Machine-learning estimates, not calculations

{"formula": "Pm-3n Mo3Si(111)/Fm-3m BaF2(111)", "xc": "estimated r²SCAN+rVV10", "remark": "this method failed a lab check: work of separation", "W_sep [J/m^2]": 0.84}
{"formula": "Pm-3m VTc(110)/P-62m Pd2Si(11-21)", "xc": "estimated r²SCAN+rVV10", "W_sep [J/m^2]": 4.04}
{"formula": "Pm-3m Sc3InN(110)/Fm-3m NbN(100)", "xc": "estimated r²SCAN+rVV10", "W_sep [J/m^2]": 1.97}
{"formula": "Imm2 Cu2SnTe3(010)/P4/mmm NbIr(101)", "xc": "estimated r²SCAN+rVV10", "W_sep [J/m^2]": 1.87}
{"formula": "Pbam Ru5Si3(010)/Fm-3m Ag(111)", "xc": "estimated r²SCAN+rVV10", "W_sep [J/m^2]": 2.53}
{"formula": "R-3 MgPSe3(0001)/Fm-3m CdF2(111)", "xc": "estimated r²SCAN+rVV10", "W_sep [J/m^2]": 0.4}
{"formula": "Pm-3m Ti3AlN(100) on Pm-3m NdB6(111)", "xc": "estimated r²SCAN+rVV10", "W_sep [J/m^2]": 2.59}
{"formula": "Pm-3m ThTe(110)/Fd-3m ZrMo2(100)", "xc": "estimated r²SCAN+rVV10", "W_sep [J/m^2]": 2.85}
{"formula": "Fm-3m Au(100)/Fd-3m ZnRh2O4(110)", "xc": "estimated r²SCAN+rVV10", "remark": "this method failed a lab check: work of separation", "W_sep [J/m^2]": 1.93}
{"formula": "Im-3m W(111)/P4/mmm MnIr(110)", "xc": "estimated r²SCAN+rVV10", "W_sep [J/m^2]": 5.02}
{"formula": "P63/mmc V2AlC(10-10)/Fm-3m GeTe(100)", "xc": "estimated r²SCAN+rVV10", "remark": "this method failed a lab check: work of separation", "W_sep [J/m^2]": 1.14}
{"formula": "Pm-3m BaZrO3(100)/I-42m Cu2CdSiTe4(001)", "xc": "estimated r²SCAN+rVV10", "W_sep [J/m^2]": 0.83}
{"formula": "Pnma LaRhO3(110)/Fm-3m CaS(100)", "xc": "estimated r²SCAN+rVV10", "W_sep [J/m^2]": 1.06}
{"formula": "P4/mmm MnPt(101)/Imm2 Cu2SnTe3(121)", "xc": "estimated r²SCAN+rVV10", "W_sep [J/m^2]": 1.66}
{"formula": "Fm-3m Ni(100) on P-1 HfZrO4(001) [baddeleyite (001)]", "xc": "estimated r²SCAN+rVV10", "remark": "this method failed a lab check: work of separation", "W_sep [J/m^2]": 1.89}
{"formula": "Pm-3m ThRh3(111) on Cmce Ga(001)", "xc": "estimated r²SCAN+rVV10", "W_sep [J/m^2]": 3.27}